Rough figures, taken from calculations and perturbed at random

Formula & Space group & Case & Functional & Remark & Result \\
\hline
ZB indium monophosphide & - & phosphorus-carbon pair (P(In)–C(P)) & approximate HSE06 & - & complex binding energy (energy released on pairing) for neutral pair from neutral constituents 1.73 eV \\
α-quartz silicon(IV) oxide & No. 154 & fluorine-magnesium pair (Fᵢ–Mg(Si)) & approximate HSE06 & Mg_Si–F_i(-1) can rearrange into a lower defect; Mg_Si–F_i can rearrange into a lower defect & (-1/-2) charge transition level above the VBM 3.58 eV \\
cubic Sc2O3 & Ia-3 & Al on Sc's site next to N on O's site & approximate HSE06 & Al_Sc–N_O(+5) can rearrange into a lower defect; the host may rearrange around Al_Sc–N_O(+5) & (+5/+4) charge transition level below the CBM 5.04 eV \\
ZB gallium monoarsenide & - & hydrogen-boron pair (Hᵢ–B(Ga)) & approximate HSE06 & - & complex binding energy (energy released on pairing) for B(Ga) (q = 0) + Hᵢ (q = -1) -> (B(Ga)–Hᵢ) (q = -1) 1.6 eV \\
alpha-gallium mononitride & - & sulfur-fluorine pair (S(N)–F(N)) & approximate HSE06 & - & (+3/+1) charge transition level above the VBM 1.98 eV \\
w-aluminium nitride & - & oxygen-calcium pair (O(N)–Ca(Al)) & approximate HSE06 & - & (+1/0) charge transition level above the VBM 0.39 eV \\
ordered Hf₀.₅Zr₀.₅O₂ & No. 7 & fluorine-carbon pair (F(O)–C(O)), ordered mixed crystal & approximate HSE06 & - & complex binding energy (energy released on pairing) for neutral pair from neutral constituents 2.16 eV \\
bixbyite diindium trioxide & No. 206 & vacancy-titanium pair (V(In)–Ti(In)) & approximate HSE06 & the host may rearrange around Ti_In–v_In(+2); the host may rearrange around Ti_In–v_In(+1) & (+2/+1) charge transition level above the VBM 0.73 eV \\